Approximate values from a learned model (not first-principles results).

| crystal | symmetry | functional | transverse speed of sound [km s⁻¹] |
|---|---|---|---|
| orthorhombic YbCoGe | Pnma, #62 | ML-DFT (r2SCAN) | 2.31 |
| cubic Ag3Zn | Pm-3m, #221 | ML-DFT (r2SCAN) | 1.57 |
| orthorhombic PrLuSe3 | Cmcm, #63 | ML-r²SCAN+rVV10 | 2.18 |
| tetragonal RbYS4 | P4/nbm, #125 | ML-DFT (r2SCAN) | 2.79 |
| orthorhombic Ca2Al3 | Immm, #71 | ML-DFT (r2SCAN) | 3.92 |
| tetragonal ZnBr2 | P42/nmc, #137 | ML-r²SCAN+rVV10 | 1.46 |
| tetragonal Zr3ZnPd18Ru2 | P4/mmm, #123 | ML-DFT (r2SCAN) | 2.57 |
| Cs3MnO3 | P-1 | ML-DFT (r2SCAN) | 1.55 |
| hexagonal Nd2Ru12P7 | P-6, #174 | ML-DFT (r2SCAN) | 3.40 |
| monoclinic Sn3O2S2 | C2/m, #12 | ML-r²SCAN+rVV10 | 1.99 |
| SrCaF4 | Cmc21 | ML-DFT (r2SCAN) | 2.75 |
| Ta9Zn9Fe3NO3 | P1 | ML-DFT (r2SCAN) | 2.87 |
| rhombohedral ordered Hf0.75Zr0.25Co | R-3m, #166 | ML-DFT (r2SCAN) | 2.73 |
| orthorhombic Ge3O2(SeO3) | Pmn21, #31 | ML-r²SCAN+rVV10 | 2.32 |
| ZrS | Pnma | ML-DFT (r2SCAN) | 3.57 |
| orthorhombic ZnTaRh6 | Imm2, #44 | ML-DFT (r2SCAN) | 2.99 |
| CaLi5In | I-4m2 | ML-DFT (r2SCAN) | 2.31 |
| rhombohedral Al4Ir2AuZn | R-3m, #166 | ML-DFT (r2SCAN) | 2.16 |
| triclinic ZnAg2GeTeSe3 | P1, #1 | ML-r²SCAN+rVV10 | 1.64 |
| hexagonal Zr5Ca3O | P63/mcm, #193 | ML-DFT (r2SCAN) | 2.83 |
| AlGaSb3As3P3H3 | P1 | ML-DFT (r2SCAN) | 2.18 |
| monoclinic Er2Mg6AgSn3Pt4 | Pm, #6 | ML-DFT (r2SCAN) | 2.05 |
| orthorhombic SnNbO4 | Cmmm, #65 | ML-r²SCAN+U | 3.84 |
| cubic YSb | Fm-3m, #225 | ML-r²SCAN+rVV10 | 2.65 |
| orthorhombic TaMoB4 | Pbam, #55 | ML-DFT (r2SCAN) | 4.73 |
| orthorhombic Hf2Co2Si | Cmmm, #65 | ML-DFT (r2SCAN) | 2.45 |
| MgMn2V4O12 | C2 | ML-r²SCAN+U | 2.94 |
| orthorhombic La6Ir3Ga | Amm2, #38 | ML-DFT (r2SCAN) | 1.33 |
| monoclinic CaB | C2/m, #12 | ML-DFT (r2SCAN) | 3.21 |
| tetragonal YRh2As2 | P4/nmm, #129 | ML-DFT (r2SCAN) | 2.13 |
| triclinic Tl2UMn2O8 | P-1, #2 | ML-DFT (r2SCAN) | 1.76 |
| orthorhombic KPd2Cl5 | Pnma, #62 | ML-r²SCAN+rVV10 | 1.38 |